Estimates for ideal, clean interfaces

compound & functional & remark & result \\
\hline
Al(001)/B$_{2}$O$_{3}$(01$\bar{1}$1) stack & ML-predicted r²SCAN+rVV10 & this method failed a lab check: a work of adhesion's change between two substrates & work of separation (WoS) 0.21 J/m² \\
trigonal PtS$_{2}$(0001) covered by W(111) (Pm$\bar{3}$n) & ML-predicted r²SCAN+rVV10 & this method failed a lab check: work of separation & work of interfacial separation 2.83 J/m² \\
hexagonal BaAg$_{5}$(11$\bar{2}$1) covered by cubic Ni$_{3}$Si(110) & ML-predicted r²SCAN+rVV10 & - & work of interfacial separation 2.5 J/m² \\
F-43m CdS(111)A on P63/mmc InSe(0001) & ML-predicted r²SCAN+rVV10 & - & work of interfacial separation 0.34 J/m² \\